crystal	symmetry	theory	R at λ = 450 nm [%]
Al4Ge3AsIr4	Pmn21	ML-DFT-r2SCAN	42.3
Sc$_{2}$Cu$_{6}$As$_{5}$	I4/mmm, tetragonal	ML-DFT-r2SCAN	48.8
Ca6Ir2Pt	P-3m1	ML-DFT-r2SCAN	43.1
Y$_{2}$MnGaC	P4/mmm, tetragonal	ML-DFT-r2SCAN	48.6
LaMnIn$_{6}$	Pmm2, orthorhombic	ML-DFT-r2SCAN	65.4
ordered LaGa$_{0.5}$Al$_{1.5}$	Pmm2, orthorhombic	ML-DFT-r2SCAN	47.1
ZrU$_{3}$VN$_{5}$	P$\bar{3}$m1, trigonal	ML-DFT-r2SCAN	43.4
CuAgTe4Au	C2221	ML-r2SCAN+rVV10	46.2
LaRh$_{2}$Si$_{2}$	P4/nmm, tetragonal	ML-DFT-r2SCAN	44.7
TiGa$_{2}$Al	P$\bar{3}$m1, trigonal	ML-DFT-r2SCAN	51.6
Y$_{3}$Sc$_{8}$Te$_{2}$As$_{3}$Se$_{7}$	Amm2, orthorhombic	ML-DFT-r2SCAN	29.0
Zn$_{2}$TaMo	F$\bar{4}$3m, cubic	ML-DFT-r2SCAN	54.4
RhPt$_{3}$Ga$_{2}$	Pmc2$_{1}$, orthorhombic	ML-DFT-r2SCAN	54.7
ScV$_{3}$CoN$_{4}$	Fm$\bar{3}$m, cubic	ML-DFT-r2SCAN	45.5
SrSc$_{2}$YS$_{4}$	P2/m, monoclinic	ML-DFT-r2SCAN	8.1
HoErGa$_{4}$Bi$_{2}$	C2/m, monoclinic	ML-DFT-r2SCAN	62.0